A fitted model's guesses for real and hypothetical materials:

[ML-r²SCAN] rhombohedral ZnPd3 (R-3m, no. 166): spectral reflectance R(λ) at 650 nm = 64.1 %
[ML-r²SCAN] tetragonal La2NiTi3Ga4 (P-4m2, no. 115): imaginary part of the interband dielectric function at 3 eV = 12.7
[ML-r²SCAN shifted to the HSE06 gap] tetragonal ZnCdCo3O8 (I4/m, no. 87): ordinary refractive index at 589 nm = 3.30
[ML-r²SCAN+rVV10] orthorhombic Al4P2SeS10 (010) surface (I222, no. 23), from the bulk band edges: electron affinity = 4.34 eV